At the ML-r2SCAN+rVV10 level, a film of Pb(111) on B-terminated TiB₂(0001) (aluminium diboride structure) (remark: this method failed a lab check) shows a reversible work per unit area to separate the interface into two free surfaces of 2.1 J/m².
At the ML-r2SCAN+rVV10 level, a film of Pd(111) on TiSi(210) (FeB structure) (remark: this method failed a lab check) shows a reversible work per unit area to separate the interface into two free surfaces of 4.3 J/m².
At the ML-r2SCAN+rVV10 level, CuPd(110) on YAlO3(001) (orthorhombic perovskite structure) (remark: this method failed a lab check) shows a reversible work per unit area to separate the interface into two free surfaces of 1.5 J/m².
At the ML-r2SCAN+rVV10 level, a film of Sr(111) on LaInO₃(100) (orthorhombic perovskite structure) (remark: this method failed a lab check) shows a reversible work per unit area to separate the interface into two free surfaces of 1.9 J/m².
According to ML-r2SCAN+rVV10, a film of CuZn(110) on LaOBr(001) (matlockite structure) (remark: this method failed a lab check) has a reversible work per unit area to separate the interface into two free surfaces of 0.3 J/m².
According to ML-r2SCAN+rVV10, a film of Sb(0001) on Zr-terminated SrZrO₃(010) (orthorhombic perovskite structure) (remark: this method failed a lab check) has a reversible work per unit area to separate the interface into two free surfaces of 0.4 J/m².
According to ML-r2SCAN+rVV10, a film of CuAu(101) on Ti-terminated Ti₂AlC(0001) (211 MAX structure) (remark: this method failed a lab check) has a reversible work per unit area to separate the interface into two free surfaces of 4.2 J/m².
At the ML-r2SCAN+rVV10 level, Sc(0001) on RhSi(001) (FeSi structure) (remark: this method failed a lab check) shows a reversible work per unit area to separate the interface into two free surfaces of 3.9 J/m².
According to ML-r2SCAN+rVV10, a film of TiN(001) on LaScO₃(001) (orthorhombic perovskite structure) (remark: this method failed a lab check) has a reversible work per unit area to separate the interface into two free surfaces of 1.3 J/m².
According to ML-r2SCAN+rVV10, a film of Au(001) on SnO₂(101) (rutile structure) (remark: this method failed a lab check) has a reversible work per unit area to separate the interface into two free surfaces of 1.2 J/m².
At the ML-r2SCAN+rVV10 level, a film of Al(111) on WB(112) (α-MoB structure) (remark: this method failed a lab check) shows a reversible work per unit area to separate the interface into two free surfaces of 2.9 J/m².
At the ML-r2SCAN+rVV10 level, Ca(111) on YTaO4(010) (M′-fergusonite structure) (remark: this method failed a lab check) shows a reversible work per unit area to separate the interface into two free surfaces of 1.0 J/m².
According to ML-r2SCAN+rVV10, a film of Ru(0001) on HfGeO₄(001) (scheelite structure) (remark: this method failed a lab check) has a reversible work per unit area to separate the interface into two free surfaces of 1.6 J/m².
According to ML-r2SCAN+rVV10, a film of Rh(001) on Al-terminated Ti₃AlC₂(0001) (312 MAX structure) (remark: this method failed a lab check) has a reversible work per unit area to separate the interface into two free surfaces of 5.3 J/m².
At the ML-r2SCAN+rVV10 level, a film of Cu(111) on NaTaO₃(010) (orthorhombic perovskite structure) (remark: this method failed a lab check) shows a reversible work per unit area to separate the interface into two free surfaces of 0.6 J/m².
At the ML-r2SCAN+rVV10 level, a film of Tl(0001) on Sn-terminated Ti₂SnC(0001) (211 MAX structure) (remark: this method failed a lab check) shows a reversible work per unit area to separate the interface into two free surfaces of 1.2 J/m².
According to ML-r2SCAN+rVV10, a film of Pd(001) on BaO-terminated BaTiO₃(001) (cubic perovskite structure) (remark: this method failed a lab check) has a reversible work per unit area to separate the interface into two free surfaces of 1.0 J/m².
At the ML-r2SCAN+rVV10 level, a film of Au(001) on TiSi-terminated Ti₅Si₃(101̄1) (Mn5Si3 structure) (remark: this method failed a lab check) shows a reversible work per unit area to separate the interface into two free surfaces of 3.2 J/m².
According to ML-r2SCAN+rVV10, a film of Rh(111) on C(001) (diamond structure) (remark: this method failed a lab check) has a reversible work per unit area to separate the interface into two free surfaces of 4.1 J/m².
According to ML-r2SCAN+rVV10, a film of Tl(0001) on PbWO₄(001) (scheelite structure) (remark: this method failed a lab check) has a reversible work per unit area to separate the interface into two free surfaces of 0.4 J/m².
At the ML-r2SCAN+rVV10 level, a film of Li(110) on ReO₃(110) (rhenium trioxide structure) (remark: this method failed a lab check) shows a reversible work per unit area to separate the interface into two free surfaces of 3.4 J/m².
At the ML-r2SCAN+rVV10 level, a film of Bi(0001) on Al₂SiO₅(101) (andalusite structure) (remark: this method failed a lab check) shows a reversible work per unit area to separate the interface into two free surfaces of 0.3 J/m².
At the ML-r2SCAN+rVV10 level, a film of Os(0001) on NbSi₂(0001) (C40 structure) (remark: this method failed a lab check) shows a reversible work per unit area to separate the interface into two free surfaces of 5.3 J/m².
According to ML-r2SCAN+rVV10, Y(0001) on TaN(10−10) (tungsten carbide structure) (remark: this method failed a lab check) has a reversible work per unit area to separate the interface into two free surfaces of 3.2 J/m².
According to ML-r2SCAN+rVV10, a film of Mg(0001) on KBr(110) (rock salt structure) (remark: this method failed a lab check) has a reversible work per unit area to separate the interface into two free surfaces of 0.3 J/m².
At the ML-r2SCAN+rVV10 level, Bi(0001) on AlN(11−20) (wurtzite structure) (remark: this method failed a lab check) shows a reversible work per unit area to separate the interface into two free surfaces of 0.5 J/m².
According to ML-r2SCAN+rVV10, Rh(111) on PbWO4(001) (scheelite structure) (remark: this method failed a lab check) has a reversible work per unit area to separate the interface into two free surfaces of 1.0 J/m².
According to ML-r2SCAN+rVV10, a film of Pb(001) on O-terminated PdCoO₂(0001) (delafossite structure) (remark: this method failed a lab check) has a reversible work per unit area to separate the interface into two free surfaces of 2.1 J/m².
At the ML-r2SCAN+rVV10 level, a film of Os(0001) on W-terminated W₂B(001) (CuAl2 structure) (remark: this method failed a lab check) shows a reversible work per unit area to separate the interface into two free surfaces of 6.4 J/m².
According to ML-r2SCAN+rVV10, a film of Bi(0001) on YF₃(001) (β-YF3 structure) (remark: this method failed a lab check) has a reversible work per unit area to separate the interface into two free surfaces of 0.3 J/m².
According to ML-r2SCAN+rVV10, a film of Sn(100) on RuB₂(210) (ruthenium diboride structure) (remark: this method failed a lab check) has a reversible work per unit area to separate the interface into two free surfaces of 1.9 J/m².
According to ML-r2SCAN+rVV10, a film of Cu(111) on ZrSi₂(111) (C49 structure) (remark: this method failed a lab check) has a reversible work per unit area to separate the interface into two free surfaces of 2.7 J/m².